# Learned estimates of DFT results for known or invented materials

compound & method & remark & VBM of the film relative to the substrate [eV] \\
\hline
KSnAs(10-10) deposited on trigonal Si3N4(10-10) & ML-r2SCAN+rVV10 with HSE06 band edges & - & 2.46 \\
Si(100) deposited on Si3Ge(210) [diamond structure (310)], coincidence cell 2 & ML-r2SCAN+rVV10 with HSE06 band edges & - & -0.21 \\
LaCuOS(102) deposited on rhombohedral BaTiO3(11-20) & ML-r2SCAN+rVV10 with HSE06 band edges & - & 2.65 \\
BaNb2O6(010) deposited on ScNbO4(110) & ML-r2SCAN+rVV10 with HSE06 band edges & - & -0.01 \\
F-43m CdSe(110) on P42/mnm TiO2(110) & ML-r2SCAN+rVV10 with HSE06 band edges & - & 2.06 \\
K2Se(110) deposited on orthorhombic SrZrO3(010) & ML-r2SCAN+rVV10 with HSE06 band edges & - & 1.96 \\
P21/m Bi2In4S9(001) on P42/mnm FeGa3(101), fit 2 & ML-r2SCAN+rVV10 with HSE06 band edges & - & -1.20 \\
SnF4(001) deposited on FeP2(101) & ML-r2SCAN+rVV10 with HSE06 band edges & - & -4.59 \\
SnF4(001) deposited on CaZn2As2(10-11) & ML-r2SCAN+rVV10 with HSE06 band edges & - & -5.68 \\
ZnF2(100) deposited on Pr2Si2O7(110) (C2/m) & ML-r2SCAN+rVV10 with HSE06 band edges & 4f levels left out & -1.75 \\
PbF2(110) deposited on CoAl2O4(110) & ML-r2SCAN+rVV10 with HSE06 band edges & - & -1.70 \\
R-3m Ba2NF(10-14) on P42/mnm MgF2(101) & ML-r2SCAN+rVV10 with HSE06 band edges & - & 6.20 \\
Fm-3m NaCl(100) on P63/mmc MoS2(0001) & ML-r2SCAN+rVV10 with HSE06 band edges & - & -1.91 \\
InP(100) deposited on KTaO3(100) & ML-r2SCAN+rVV10 with HSE06 band edges & - & 2.84 \\
Fm-3m Li2O(111) on Pnma SrSc2O4(100) & ML-r2SCAN+rVV10 with HSE06 band edges & - & 0.05 \\
Y2O3(110) deposited on NaLuS2(0001) & ML-r2SCAN+rVV10 with HSE06 band edges & - & -1.27 \\